Machine-learning estimates, not calculations

Ru (101̄1)/RbHoS₂ (0001) interface / estimated r2SCAN+rVV10 (remark: this method failed a lab check: work of separation) / work of separation W_sep 0.42 J m⁻²
MnPd (110)/Mg₃BN₃ (101̄0) interface / estimated r2SCAN+rVV10 (remark: this method failed a lab check: work of separation) / work of separation W_sep 1.74 J m⁻²
SiTe₂ (0001)/WC (112̄0) interface / estimated r2SCAN+rVV10 / work of separation W_sep 1.79 J m⁻²
Ru (101̄0)/ScF₃ (110) interface / estimated r2SCAN+rVV10 (remark: this method failed a lab check: work of separation) / work of separation W_sep 0.67 J m⁻²
Pmmn Cu3Sn(021) on P6/mmm SrPd5(10-10) / estimated r2SCAN+rVV10 / work of separation W_sep 3.11 J m⁻²
Mo (110)/NiSi₂ (111) / estimated r2SCAN+rVV10 (remark: this method has passed no lab check, and failed one on pairs that react) / work of separation W_sep 3.87 J m⁻²
I-43m Pd16S7(110) on P-62m Pd2Ge(11-21) / estimated r2SCAN+rVV10 / work of separation W_sep 2.65 J m⁻²
LiGa (110)/LaMg₂ (110) interface / estimated r2SCAN+rVV10 / work of separation W_sep 1.64 J m⁻²
Cu₃Sn (001)/YPd₃ (110) interface / estimated r2SCAN+rVV10 / work of separation W_sep 2.76 J m⁻²
TaRu (101)/PdSb₂ (100) interface / estimated r2SCAN+rVV10 / work of separation W_sep 2.58 J m⁻²
LaGaO₃ (001)/LaScO₃ (100) interface / estimated r2SCAN+rVV10 / work of separation W_sep 2.87 J m⁻²
TiSi (110)/LuRh₂ (100) interface / estimated r2SCAN+rVV10 / work of separation W_sep 3.65 J m⁻²